# Properties predicted by machine learning for real and hypothetical materials (not calculations)

crystal  functional  interface dipole [eV]
cubic CeO2 (110)/SnSe (001) (Pnma) stack  ML-r2SCAN+rVV10  -1.12
tetragonal SrHCl (001)/tetragonal MgF2 (100) stack  ML-r2SCAN+rVV10  -0.18
TiSi2 (010) (Cmcm)/orthorhombic BaZnF4 (010) stack  ML-r2SCAN+rVV10  1.07
cubic KMgF3 (100)/orthorhombic CaMnO3 (010) stack  ML-r2SCAN+rVV10  -1.05
cubic AgI (100)/cubic CsBr (110) stack, lattice match 2  ML-r2SCAN+rVV10  1.36
orthorhombic AlInN2 (010) [wurtzite (10-10)]/SiO2 (101) (P41212) stack  ML-r2SCAN+rVV10  -2.81
InSe (0001) (P63/mmc)/cubic Si (100) stack, lattice match 4  ML-r2SCAN+rVV10  0.33
P-421m BaS3(101) on Fm-3m ZrO2(110)  ML-r2SCAN+rVV10  0.23
orthorhombic SrBi2Ta2O9 (100)/cubic Tl2PtCl6 (100) stack  ML-r2SCAN+rVV10  0.76
cubic Au (111)/monoclinic BiSe2 (10-1) stack  ML-r2SCAN+rVV10  0.19
cubic HfPdSn (110)/cubic PbS (100) stack, lattice match 2  ML-r2SCAN+rVV10  0.58
cubic LaN (100)/cubic ZrOS (110) stack  ML-r2SCAN+rVV10  -1.99
cubic HfO2 (110)/rhombohedral CuInO2 (01-12) stack  ML-r2SCAN+rVV10  -0.80
cubic Bi12SiO20 (110)/tetragonal CoF2 (101) stack  ML-r2SCAN+rVV10  -1.20
cubic LiF (100)/cubic Na2O (110) stack, lattice match 2  ML-r2SCAN+rVV10  0.28
tetragonal ZrO2 (001)/rhombohedral LaCuO2 (01-12) stack  ML-r2SCAN+rVV10  1.51